Compound	Symmetry	Theory	Remark	Predicted E_g^dir [eV]
triclinic Cu3H3Rh3S3O14	P-1, triclinic	ML-r2SCAN+U	-	1.04
tetragonal PtBa2S	P4/mmm, tetragonal	ML-HSE	-	1.77
orthorhombic C6H4O10S2Zn	Ibam, orthorhombic	ML-r2SCAN+rVV10	-	3.55
Mg3Be8Ge4P10	P-3	ML-HSE	-	1.36
tetragonal Sr2Ba2Sb2S	I4/mmm, tetragonal	ML-r2SCAN+rVV10	-	0.98
Co2LiPSe6	P-1	ML-r2SCAN+rVV10	-	0.69
monoclinic CeFr3F7	Cm, monoclinic	ML-r²SCAN	-	3.07
monoclinic RuBa2F7	C2/m, monoclinic	ML-r2SCAN+U	-	1.32
triclinic C13H14Tb2O6S	P-1, triclinic	ML-HSE	4f levels left out	4.34
monoclinic BiBO3	Pc, monoclinic	ML-r2SCAN+U	-	3.82
hexagonal AlHoCO	P63mc, hexagonal	ML-r²SCAN	4f levels left out	2.70
SnTeS4	P-3m1	ML-GW (G₀W₀@r2SCAN)	-	1.52
cubic Rb2SiCl6	Fm-3m, cubic	ML-HSE	-	4.48
trigonal Si5P3H	P-3m1, trigonal	ML-HSE	-	1.75
rhombohedral CoYB2O6	R3, rhombohedral	ML-r2SCAN+U	-	2.46
orthorhombic Rh2BaO6	Ibam, orthorhombic	ML-GGA-PBEsol	-	0.29
monoclinic CaCs6Cl8	Cm, monoclinic	ML-HSE	-	6.04
triclinic C30H24F2ZnN4O2	P-1, triclinic	ML-r2SCAN+rVV10	-	2.28
YInSnO4	Cmcm	ML-r²SCAN	-	1.70
monoclinic BaSe2F10	C2/c, monoclinic	ML-r2SCAN+rVV10	-	5.42
monoclinic TiMn2BaSi2O10	P21/m, monoclinic	ML-HSE	-	2.98
monoclinic Al4As2Se3	C2, monoclinic	ML-HSE	-	2.46
rhombohedral RhRb7I7F16	R-3m, rhombohedral	ML-HSE	-	1.17
MgHfBr6	R-3	ML-HSE	-	4.23